Machine-learning estimates, not calculations

With surrogate DFT-HSE06, we obtain for vanadium (V, which isn't a vacancy) on Si's site next to interstitial Li in zinc-blende SiGe (F-43m) (an ordered alloy) a binding energy ((vanadium_Si–Liᵢ)× formed from vanadium_Si′ + Liᵢ•, positive = bound) of 0.63 eV.

Calculations on the nearest-neighbour pair of an extra Li atom between lattice sites and an extra N atom between lattice sites in wurtzite AlN with ML-HSE06 (remark: shallow levels aren't counted) yield a transition level for 0/-2 relative to the VBM of 4.38 eV.

Calculations on a single C atom replacing Hf immediately neighbouring Ta at a site normally held by Si in hafnon, HfSiO4 with ML-HSE06 yield a pair binding energy for a Fermi level at the valence band's top of 0.22 eV.

With ML-estimated HSE06, we obtain for B on Ga's site next to interstitial Cr in zinc-blende GaAs a fixed-charge binding energy (q = +1) of 0.17 eV.

With estimated HSE06, we obtain for a nearest-neighbor pair of a Li interstitial and interstitial H in monoclinic HfO2 (remark: shallow levels aren't counted) a transition level above valence band (+2/0) of 3.71 eV.

Calculations on a nearest-neighbor pair of Ta at an Y site and substitutional C on the Y sublattice in bixbyite Y2O3 with ML-estimated HSE06 (remark: shallow levels aren't counted) yield an energy of the -1/-2 transition above the valence band top of 4.5 eV.

With ML-estimated r2SCAN, we obtain for substitutional Si on the Cd sublattice diffusing with a Cd vacancy [0] in CdTe (zinc-blende) a migration barrier of 1.88 eV.

With ML-r2SCAN, we obtain for mobile interstitial S with charge 0 in LaAlO3 (rhombohedral) a long-range migration barrier of 1.14 eV.